Properties predicted by machine learning (not first-principles results):

ML-r²SCAN run on bcc copper, isolated Ba solute atom finished: impurity solution energy relative to its pure element = 4.35 eV
ML-HSE06 + spin-orbit coupling run on InGaAs (In fraction 0.5)/AlGaAs (Al fraction 0.5) heterostructure, (001) orientation, at the in-plane lattice constant of In₀.₅₆₂₅Al₀.₄₃₇₅P (remark: this method failed a lab check) finished: conduction band lineup (Al₀.₅Ga₀.₅As measured from In₀.₅Ga₀.₅As) = 0.73 eV
an ML model of the study of adsorption in HSE06+D4 (starting from r2SCAN's structures) run on Fe₆Hf₈NPd₂Y (2-21) surface [#1] finished: CO adsorption energy (HSE06+D4) = -3.08 eV
ML-r2SCAN+rVV10 with HSE06 band edges run on tin(100)/sodium fluoride (110) interface finished: Schottky barrier to the conduction band = 3.46 eV
ML-r2SCAN+rVV10 run on IN₂Na₁₁OSi₁₂ [#2] finished: electron band mass = 0.69 m₀
ML-r2SCAN+rVV10 with HSE06 band edges run on molybdenum disulfide monolayer supported on rhodium ditelluride (remark: this method failed a lab check) finished: Schottky barrier to the conduction band = 0.81 eV
ML-r²SCAN run on Au4SnSb3 [Imm2] finished: free-carrier plasma frequency = 6.41 eV
ML-r2SCAN+rVV10 run on Co₃Cr₂Gd₉Mg₃N (110) surface [#221] finished: work function Φ = 3.21 eV